# Machine-learning estimates for real and hypothetical materials (not simulated directly)

With ML-hybrid DFT (HSE06), we obtain for I(Te) in Cu2MoTe4 (I-43m, cubic) (remark: further charges may be stable) a (+1/0) defect level above the top of the valence band of 0.59 eV.
With ML-r²SCAN with HSE06 band edges, we obtain for Cl(S) in Li3BS3 (Pnma, orthorhombic) (remark: further charges may be stable) a (+1/0) defect level above the top of the valence band of 2.91 eV.
Calculations on H(i) in AgCd2InSe4 (I-42m, tetragonal) with ML-hybrid DFT (HSE06) (remark: further charges may be stable) yield a (+1/0) defect level above the top of the valence band of 1.21 eV.
With ML-DD-RSH-CAM, we obtain for F(O) in BaO (P63/mmc, hexagonal) (remark: further charges may be stable) a (+1/0) defect level above the top of the valence band of 4.87 eV.
Calculations on V(Ge) in Ge(TeO3)2 (P21/c, monoclinic) with ML-hybrid DFT (HSE06) (remark: further charges may be stable) yield a (+1/0) defect level above the top of the valence band of 1.46 eV.
Calculations on H vacancy in C10H10N4O2 (P63mc) with ML-DD-RSH-CAM (remark: further charges may be stable) yield a (+1/0) defect level above the top of the valence band of 1.85 eV.
With ML-r²SCAN with HSE06 band edges, we obtain for Al(Ti) in TiPtO4 (P2/c, monoclinic) (remark: further charges may be stable) a (+1/0) defect level above the top of the valence band of 0.24 eV.
Calculations on Be on the Ag site in GaBe$_{2}$AgSe$_{4}$ (I-42m, no. 121) with ML-r²SCAN with HSE06 band edges (remark: further charges may be stable) yield a (+1/0) defect level above the top of the valence band of 2.52 eV.
With ML-r²SCAN with HSE06 band edges, we obtain for S(i) in Be3SeS2 (Cc, monoclinic) (remark: further charges may be stable) a (+1/0) defect level above the top of the valence band of 0.65 eV.
Calculations on F on O's site in InAlO3 (P63/mmc) with ML-r²SCAN with HSE06 band edges (remark: further charges may be stable) yield a (+1/0) defect level above the top of the valence band of 4.00 eV.
Calculations on Li(Mg) in MgSe (F-43m, cubic) with ML-hybrid DFT (HSE06) (remark: further charges may be stable) yield a (+1/0) defect level above the top of the valence band of 0.36 eV.
Calculations on Br(i) in BaSbO2Br (Cmcm, orthorhombic) with ML-r²SCAN with HSE06 band edges (remark: further charges may be stable) yield a (+1/0) defect level above the top of the valence band of 1.16 eV.
With ML-r²SCAN with HSE06 band edges, we obtain for H(i) in Y3AuS6 (P-1, triclinic) (remark: further charges may be stable) a (+1/0) defect level above the top of the valence band of 1.24 eV.
Calculations on Ni(Zn) in Zn2GaO2N (Cmc21, orthorhombic) with ML-hybrid DFT (HSE06) (remark: further charges may be stable) yield a (+1/0) defect level above the top of the valence band of 0.72 eV.
Calculations on Ca(i) in Ca2Si (Pnma, orthorhombic) with ML-r²SCAN with HSE06 band edges (remark: further charges may be stable) yield a (+1/0) defect level above the top of the valence band of 0.68 eV.
Calculations on F(O) in GaPO4 (P3121, trigonal) with ML-hybrid DFT (HSE06) (remark: further charges may be stable) yield a (+1/0) defect level above the top of the valence band of 4.60 eV.
With ML-hybrid DFT (HSE06), we obtain for V(Cs) in CsKSi6B2P8 (P21, monoclinic) (remark: further charges may be stable) a (+1/0) defect level above the top of the valence band of 0.06 eV.
With ML-DD-RSH-CAM, we obtain for V(Te) in MgBeTe2 (P41212, tetragonal) (remark: further charges may be stable) a (+1/0) defect level above the top of the valence band of 1.75 eV.
Calculations on Nb(Sn) in Ag2HgSnTe3S (Cm, monoclinic) with ML-hybrid DFT (HSE06) (remark: further charges may be stable) yield a (+1/0) defect level above the top of the valence band of 0.39 eV.
With ML-DD-RSH-CAM, we obtain for Sn(Li) in high-pressure Ama2 LiBH4 (remark: further charges may be stable) a (+1/0) defect level above the top of the valence band of 6.92 eV.
Calculations on S(B) in BS (R-3m, rhombohedral) with ML-hybrid DFT (HSE06) (remark: further charges may be stable) yield a (+1/0) defect level above the top of the valence band of 0.72 eV.
Calculations on H(O) in ZnInGaO4 (R3m, rhombohedral) with ML-r²SCAN with HSE06 band edges (remark: further charges may be stable) yield a (+1/0) defect level above the top of the valence band of 2.99 eV.
With ML-r²SCAN with HSE06 band edges, we obtain for Na(Ga) in Na2Ga2As3 (P21/c, monoclinic) (remark: further charges may be stable) a (+1/0) defect level above the top of the valence band of 0.12 eV.
With ML-hybrid DFT (HSE06), we obtain for Pt(Cd) in Ag2CdZn3Ga2S8 (P1, triclinic) (remark: further charges may be stable) a (+1/0) defect level above the top of the valence band of 0.46 eV.